Estimated by a model fitted to DFT

[surrogate r²SCAN+rVV10] orthorhombic ZrPtGe (001)/orthorhombic SnS (100) stack (remark: this method failed a lab check: work of separation): work of interfacial separation = 1.16 J/m2
[surrogate r²SCAN+rVV10] rutile-type RuO2 (100)/tetragonal Ta3B2 (100) stack: work of interfacial separation = 4.49 J/m2
[surrogate r²SCAN+rVV10] Pa-3 ZnSe2(110) on Fm-3m PbSe(100): work of interfacial separation = 0.47 J/m2
[surrogate r²SCAN+rVV10] cubic LaZn (110)/cubic Cu3NbS4 (110) stack (remark: this method failed a lab check: work of separation): work of interfacial separation = 1.74 J/m2
[surrogate r²SCAN+rVV10] I4/mcm TiSb2(101) on P63/m Nb3Te4(10-10): work of interfacial separation = 1.28 J/m2
[surrogate r²SCAN+rVV10] t-HfO2 (100)/orthorhombic ZnGeN2 (010) stack: work of interfacial separation = 1.64 J/m2
[surrogate r²SCAN+rVV10] CaMoO4 (112) (scheelite structure) with a NiAl (110) overlayer (remark: this method failed a lab check: a work of adhesion's change between two substrates): work of separation (WoS) = 0.65 J/m2
[surrogate r²SCAN+rVV10] tetragonal Y2BiO2 (001)/trigonal SnS2 (0001) stack (remark: this method failed a lab check: work of separation): work of interfacial separation = 2.83 J/m2